FeSn–AlGaN2(000-1) interface
functional: ML-r²SCAN
interface energy per unit area: 2.10 J/m²

Sr3Th3Ga2Sn3Ru in Cmcm, No. 63, (111) surface
functional: ML-r²SCAN+rVV10
vacuum work function: 3.12 eV